Estimated by a model fitted to DFT

Within surrogate HSE06, a scandium substitutional on aluminum complexed with a barium substitutional on aluminum in w-AlN is found to have a binding energy (positive if they attract) (between neutral defects) of 0.13 eV.

Within surrogate HSE06, a magnesium substitutional on zirconium complexed with a lanthanum substitutional on zirconium in HfZrO4 (No. 7) (ordered alloy) (remark: shallow levels aren't counted) is found to have a transition level above valence band (-1/-3) of 1.67 eV.